Surrogate-model predictions

Q: What does ML-predicted r²SCAN+rVV10 give for Cmcm FeAl6(100) on Pm-3m SrMg(100)?
A: The interfacial work of separation is 1.8 J m-2.

Task: estimate the ML-predicted r²SCAN+rVV10 result for Pnma Ni2Si(001) on Imma BaAg2(011).
Answer: interfacial work of separation 2.1 J m-2

Task: estimate the ML-predicted r²SCAN+rVV10 result for C2/m CuNbO3(110) on F-43m CdTe(110).
Answer: interfacial work of separation 0.5 J m-2

Q: What does ML-predicted r²SCAN+rVV10 give for Pm-3m HoTl(110) on Pnma NiSi(011)?
A: The interfacial work of separation is 2.8 J m-2.